## Y5Mg5B2Au12 [P21/m, No. 11]
ML-r2SCAN results
bulk modulus B0: 95 GPa

## Ti2TcOs [Fm-3m, No. 225]
ML-r2SCAN results
bulk modulus B0: 241 GPa

## NdTiBO5 [Amm2, No. 38]
ML-r2SCAN results
bulk modulus B0: 168 GPa

## La13Al8Ir [C2/m, No. 12]
ML-r2SCAN results
bulk modulus B0: 43 GPa

## Y6Ga2S3 [C2/m, No. 12]
ML-r2SCAN+rVV10 results
bulk modulus B0: 71 GPa

## Mg4Rh2ZnGa [R-3m, No. 166]
ML-r2SCAN results
bulk modulus B0: 94 GPa

## CuIr2S2O2 [P4/mmm]
ML-r2SCAN results
bulk modulus B0: 175 GPa

## Mn2PtZn [Fm-3m, No. 225]
ML-r2SCAN results
bulk modulus B0: 135 GPa